A nitrogen interstitial in Al7AuN8 (Cm, no. 8) (under the most favorable growth conditions for the defect) was studied in ML-r²SCAN with HSE06 band edges (remark: further charges may be stable), where its defect formation energy E^f for a mid-gap Fermi level equals 4.20 eV.
a Ru3W(011) slab (Pmma, no. 51) was studied in ML-r2SCAN meta-GGA, where its γ_surf equals 2.99 J m-2.
Within ML-r²SCAN+rVV10, amorphous Te73La27 oxide (remark: a learned potential made the glass) is found to have an elastic modulus (E) of 44.1 GPa.
AgF6IrTl (P-31c, no. 163) was studied in ML-r2SCAN meta-GGA, where its valence-band hole effective mass equals 6.0 m_0.
O6Rb2TeW (R3m, no. 160) was studied in ML-r2SCAN meta-GGA, where its electron effective mass equals 2.25 m_0.
an Ag3Hf(102) slab (P4/nmm, no. 129) was studied in ML-RPBE, where its E_ad of S using RPBE equals -2.40 eV.
non-crystalline Ge0.8Ti0.12Y0.08O1.96 was studied in ML-r2SCAN meta-GGA (remark: a learned potential made the glass), where its energy of formation equals -2.33 eV atom⁻¹.
Within ML-r²SCAN+rVV10, non-crystalline Ge4S87Te9 (remark: a learned potential made the glass) is found to have a formation energy E_f of 0.07 eV atom⁻¹.
Within ML-r2SCAN meta-GGA, YPd3 on Ga2AsSb(110) is found to have an interfacial energy per unit area (γ_int) of 0.12 J m-2.
A tantalum-on-gallium substitution in Ga2SSe2 (I4_1md, no. 109) (under the most favorable growth conditions for the defect) was studied in ML-r²SCAN+rVV10 with HSE06 band edges (remark: further charges may be stable), where its defect formation energy E^f for a mid-gap Fermi level equals 2.58 eV.
Within ML-r2SCAN meta-GGA, an isolated Ti solute atom in Mn (I-43m, no. 217) is found to have an enthalpy of dissolution of the solute from its elemental form of -0.53 eV.
Within ML-r²SCAN with HSE06 band edges, the Ge (001)/Pt3Zn interface (remark: this method failed a lab check) is found to have an n-type Schottky barrier of 0.66 eV.
the Ge/Hg0.0625Zn0.9375Se0.875Te0.125 interface (substrate: GaAs(001)) was studied in ML-HSE06 with spin–orbit coupling (remark: this method failed a lab check), where its valence band lineup (first layer measured from the second layer) equals 1.11 eV.
Within ML-r2SCAN meta-GGA, Au2CoMg15 (P-3m1, no. 164) is found to have a bulk modulus of 50.4 GPa.
Within ML-r²SCAN+rVV10 with HSE06 band edges, the Ni (110)/monolayer MoSe2 junction (remark: this method failed a lab check) is found to have an n-type Schottky barrier of 0.78 eV.
Within ML-r2SCAN meta-GGA, Ba3Ca2Ge3O17Pm4 (Pca2_1, no. 29) is found to have a valence-band hole effective mass of 7.9 m_0.